A fitted model's guesses for possibly hypothetical materials.

| Compound | Symmetry | System | Theory | Remark | Result |
|---|---|---|---|---|---|
| MgF2 | P42/mnm | B on F's site | ML-r2SCAN with HSE06 band edges | further charges may be stable | transition level above valence band (+1/0) 4.10 eV |
| Sc2Ga6Si3 | P-62m | - | ML-r2SCAN meta-GGA | - | bulk modulus 83 GPa |
| LaTa3O9 | Pnma, #62 | Ti_La, in the growth that favours it most | ML-r2SCAN with HSE06 band edges | further charges may be stable | formation energy with Fermi level in mid gap 1.21 eV |
| palladium(001)/fluorite-type nickel disilicide (110) interface | - | - | ML-r2SCAN+rVV10 | this method failed a lab check | work of separation 4.27 J/m² |
| Hf20Zr6CoC27 | Fm-3m, #225 | - | ML-r2SCAN meta-GGA | - | plasma frequency 2.83 eV |
| Ti3GeO8 | P-4m2, #115 | - | ML-r2SCAN+U | - | formation energy -2.93 eV per atom |
| gallium nitride (000-1)/HfSn interface | - | - | ML-r2SCAN with HSE06 band edges | this method failed a lab check | electron barrier 0.84 eV |
| CaGaSiP3N3 | P21/m | - | ML-r2SCAN+rVV10 | - | shear modulus 52 GPa |
| La5Rh2Pt2 | P4/mmm | - | ML-r2SCAN meta-GGA | - | plasma frequency 3.44 eV |
| Mg2In4HF7 | P42/mbc, #135 | - | ML-r2SCAN+rVV10 | - | bulk modulus 38.5 GPa |
| Cd2TiGeO6 | P21/c, #14 | - | ML-r2SCAN meta-GGA | - | bulk modulus 212 GPa |
| La8ScTi7S8 | P-4m2, #115 | - | ML-DFT-LDA | - | shear modulus 43.9 GPa |
| CrMo7P8O44 | P3m1, #156 | - | ML-r2SCAN+U+rVV10 | - | bulk modulus 47.5 GPa |
| Sr3Sc3Al3VO14 | P21, #4 | - | ML-r2SCAN, quasi-harmonic to first order | - | mean linear thermal expansion at 300 K by r2SCAN 7.9 10⁻⁶/K |
| Sr4CaSb3O12 | Pbcm, #57 | - | ML-r2SCAN meta-GGA | - | predicted band gap 0.00 eV |
| tantalum(110)/rock salt-type lithium chloride (110) interface | - | - | ML-r2SCAN+rVV10 with HSE06 band edges | - | electron barrier 3.00 eV |
| BiInTe2 | R-3m | (11-20) surface | ML-r2SCAN+rVV10 | - | surface energy 0.41 J/m² |
| Ni2PbTiO6 | Pc, #7 | - | ML-r2SCAN meta-GGA | - | shear modulus 72 GPa |
| tin monoxide monolayer contacted by gold(111) | - | - | ML-r2SCAN+rVV10 with HSE06 band edges | this method failed a lab check | electron barrier 1.49 eV |
| cadmium pertechnetate (CdTc2O8) | P-3m1, #164 | - | ML-rev-vdW-DF2 | - | formation energy -1.48 eV per atom |
| Ti5Al5Cu2Pt | Cmcm, #63 | - | ML-r2SCAN meta-GGA | - | formation energy -0.52 eV per atom |
| ordered ScTe0.25S0.75 | P63/mmc, #194 | (20-23)-oriented surface | ML-r2SCAN meta-GGA | - | surface energy 0.94 J/m² |
| NaErS2(10-14)/Al6Ge5(10-11) junction | - | - | ML-r2SCAN+rVV10 | this method failed a lab check | work of separation 0.86 J/m² |
| Sn0.0625Ge0.9375/gallium arsenide interface on a (001) Si0.59Ge0.41 substrate | - | - | ML-HSE06+SOC | this method failed a lab check | hole barrier from the first layer into the second 0.73 eV |